Properties predicted by machine learning for known or invented materials:

Within ML-DFT-r2SCAN, Mn2AlCr3Se8 (R-3m) (remark: without LO-TO splitting) is found to have a highest zone-center phonon of 309 cm⁻¹.

Within ML-DFT-r2SCAN, amorphous Al36Y35Si29 oxide (remark: a learned potential made the glass) is found to have a formation energy of -3.3 eV/atom.

Pt(111) on top of BaWO4(101) was studied in ML-r²SCAN+rVV10 with HSE06 band edges, where its electron barrier equals 3.7 eV.

Within ML-DFT-r2SCAN, ZrTaMn4 (R3m) is found to have a phonon-limited resistivity at 300 K of 61 μΩ cm.